Rough figures, taken from calculations and perturbed at random.

Within the approximate r²SCAN approximation, the transition level above valence band (-1/-2) for V_{O}–Mg_{Hf} in monoclinic ordered Hf0.5Zr0.5O2 (Pc, modeled as an ordered alloy) takes the value 3.81 eV.
For the partition energy (inside In0.5Al0.5As less inside In0.5Ga0.5As) for tellurium occupying the arsenic site at the boundary between the In0.5Al0.5As layer and the underlying In0.5Ga0.5As(001) (1.44×10¹⁴ atoms/cm²), the approximate HSE value is 0.28 eV.
Question: For C_{N}–Be_{Al} in w-AlN, what is the lowest energy found relative to the nearest pair (charge -2, 3.08 Å apart) in approximate r²SCAN? Answer: about -0.27 eV.
Estimated transition level below conduction band (+1/0) for H_{i}–Li_{Al} in wurtzite AlN (P63mc) (approximate HSE): 5.13 eV.
For single-layer α-In2Se3 (tetrahedral In down) on a Sn(101) electrode, the approximate r²SCAN+rVV10 unrelaxed work of separation is 0.14 J/m².
With the approximate r²SCAN functional, the binding energy (positive if they attract) (O_N(+1) + v_Si(0) → O_N–v_Si(+1)) for V_{Si}–O_{N} in orthorhombic Si2N2O (Cmc21) (remark: O_N–v_Si can rearrange into a lower defect; v_Si can rearrange into a lower defect) works out to 1.95 eV.
Approximate r²SCAN+rVV10 with HSE06 band edges puts the hole barrier from the lower sheet into the upper for a bilayer with GeS on top of WSi2N4 (remark: this method failed a lab check: barrier for holes) at about -0.2 eV.
For W on Hf's site next to a vacancy of Zr in HfZrO4 (Pc, an ordered alloy) (remark: a level of W_Hf–v_Zr may be missing), the approximate HSE metastable transition level below conduction band (-1/-2) is about 4.27 eV.
With approximate PBE0, the transition level above valence band (+2/+1) for Sr_{Hf}–F_{O} in ferroelectric orthorhombic HfO2 (remark: the host may rearrange around F_O–Sr_Hf(+2); the host may rearrange around F_O–Sr_Hf(+1)) is 0.62 eV.
Note on Mo0.5W0.5Te2 on PtSe2: electron barrier from the lower sheet into the upper with approximate r²SCAN+rVV10 with HSE06 band edges is 0.32 eV.
Approximate HSE | C on O's site next to Mg on Ga's site in beta-Ga2O3 (C2/m) (remark: the host may rearrange around C_O–Mg_Ga(+1)) | transition level above valence band (+1/0) | about 3.2 eV
The partition energy (inside GaAs less inside Ge) for interstitial F at the GaAs/Ge(001) interface (1.55×10¹⁴ atoms/cm²), according to approximate r²SCAN, is -0.17 eV.
The approximate r²SCAN+rVV10 result for the unrelaxed work of separation of single-layer MoSSe (Se side down) on a TiC(100) electrode is about 0.16 J/m².
Here the electron barrier from the first layer into the second for the Ga0.125Al0.875N/Ga0.6875Al0.3125N interface, pseudomorphic on AlN(0001) is given by approximate HSE06 + spin-orbit coupling as -0.46 eV.
Turning to C on As's site next to Se on As's site in zinc-blende GaAs (F-43m), the approximate HSE binding energy (positive if they attract) (Fermi level at mid-gap) amounts to 0.13 eV.
Modelling S_{i} diffusion in zinc blende BAs (q = 0) with approximate r²SCAN, one finds that the migration barrier (in all three dimensions) is 1.24 eV.
Using approximate HSE06 + spin-orbit coupling (Ansatz), we find that the segregation energy from the bulk for Ga for Ge in plane 3 (site 5, with 2 Ge and 2 Si as neighbours) at a contact of amorphous Ti0.50(Si,Ge)0.50 on Si0.5Ge0.5, wide sample 7 is -0.11 eV.
